Machine-learning estimates, not calculations

film of cubic AuZn(110) on trigonal Mg3Sb2(10-11) by ML-estimated r2SCAN+rVV10 (remark: this method failed a lab check: work of separation) → work of separation 1.2 J/m²